The numbers that follow are not calculations or measurements: all are machine-learned estimates of what the specified method would give. Some random noise has been added.

Result for an interstitial Li atom at the Si(111) face beneath a layer of ScRu (relaxed from COD 1523180) (remark: an idealized interface), surrogate r2SCAN level, bulk-to-interface segregation energy: -0.7 eV.
Applied to Zn substituting for Ge at the Ge(001) face beneath a layer of V3Si (A15) (remark: an idealized interface), surrogate r2SCAN gives the segregation energy per dopant atom as -1.2 eV.
Turning to an interface between Au and Si(001) containing an interstitial Cr atom (remark: an idealized interface), the surrogate r2SCAN segregation energy (best interface site versus semiconductor bulk, negative values favour pile-up) amounts to about -0.6 eV.
For the dopant segregation energy of one Ti atom in an interstitial position at the interface that Si(110) forms with ZrB12 (relaxed from COD 8100741) (remark: an idealized interface), surrogate r2SCAN yields -2.3 eV.
The entry for interstitial Co where YH2 meets Si(001) (remark: an idealized interface) records the surrogate r2SCAN best-site segregation energy (interface minus semiconductor interior) as -1.3 eV.
As for an interface between amorphous Ti0.8Si0.2O2 and SiGe(001) containing the C_Si substitutional defect (remark: an idealized interface; a learned potential made the glass), the dopant segregation energy (best interface site relative to the semiconductor interior, negative if the interface is preferred) with surrogate r2SCAN comes out at -0.9 eV.
